| Crystal | Space group | System | Method | Remark | Result |
|---|---|---|---|---|---|
| amorphous GeSiTiTaOx (Ge:Si:Ti:Ta = 31:24:23:22) | - | - | ML-r²SCAN with HSE06's shift | a learned potential made the glass; this method failed a lab check | estimated Tauc gap energy E_T 4.71 eV |
| amorphous Ga–Nb–Te (63 at.% Ga, 6 at.% Nb and 31 at.% Te) | - | - | ML-r²SCAN+rVV10 | a learned potential made the glass | E-modulus 53 GPa |
| SrPaMoO6 | P-31c, trigonal | neutral Mo monovacancy (V_Mo), Mo-rich regime | ML-DFT (r2SCAN) | - | ΔE_f 5.32 eV |
| Pm-3m YZn(111) on P-62m CaAgP(10-10) | - | - | ML-r²SCAN+rVV10 with HSE06 band edges | this method failed a lab check | Φ_Bn -0.02 eV |
| Ac2Y2MnHg2Au4 | P1, triclinic | - | ML-r²SCAN+rVV10 | - | bulk modulus B_0 76 GPa |
| two-layer Mg2Al2S5 | - | - | ML-r²SCAN+rVV10 | this method failed a lab check | W_sep 0.246 J m-2 |
| Ca4GaNbO8 | Cmmm, orthorhombic | - | ML-hybrid DFT (HSE06) | - | high-frequency relative permittivity 3.74 |
| monolayer InSe on Tl(0001) | - | - | ML-r²SCAN+rVV10 | - | work of adhesion W_adh for rigid separation 0.40 J m-2 |
| Dy4Y2Co3Sn6 | Pmmn, orthorhombic | - | ML-DFT (r2SCAN) | - | E_form -0.66 eV atom⁻¹ |
| SrBi2Nb2O9 | Pc, monoclinic | - | ML-HSEsol | without LO-TO splitting | top zone-centre optical mode 923 cm⁻¹ |
| La6OsO12 | R-3, rhombohedral | - | ML-DFT (r2SCAN) | - | unscreened plasma frequency 0.44 eV |
| La3S4 on β-Ga2O3(010) | - | - | ML-r²SCAN with HSE06 band edges | this method failed a lab check | Φ_Bn 0.05 eV |
| Hf2Ga3 on InP(110) | - | - | ML-DFT (r2SCAN) | - | interfacial energy σ 0.59 J m-2 |
| Ta24W7Sb | P-6, hexagonal | - | ML-DFT-PBEsol | - | shear modulus μ 73 GPa |
| amorphous SiAlYOx (Si:Al:Y = 49:28:23) | - | - | ML-r²SCAN with HSE06's shift | a learned potential made the glass; this method failed a lab check | estimated Tauc gap energy E_T 6.46 eV |
| HfSiS–monolayer MoSSe (Se side down) interface | - | - | ML-r²SCAN+rVV10 | - | work of adhesion W_adh for rigid separation 0.30 J m-2 |